Approximate values from a learned model for materials that may not exist (not calculations).

Calculations on Pnma Sr2Si(001) on Fm-3m K2PdCl6(111) with ML-r²SCAN+rVV10 (remark: this method failed a lab check) yield a work per unit area to separate the interface into two free surfaces of 2.01 J/m^2.
With ML-r²SCAN+rVV10, we obtain for orthorhombic PtSi(101)/1T-PdTe2(0001) (remark: this method failed a lab check) a work per unit area to separate the interface into two free surfaces of 1.38 J/m^2.
Calculations on fluorite-type NiSi2(111)/cubic HfO2(111) with ML-r²SCAN+rVV10 (remark: this method failed a lab check) yield a work per unit area to separate the interface into two free surfaces of 1.06 J/m^2.
With ML-r²SCAN+rVV10, we obtain for Pm-3m ScAl3(111) on I4/mmm Bi2O2Se(103) (remark: this method failed a lab check) a work per unit area to separate the interface into two free surfaces of 1.59 J/m^2.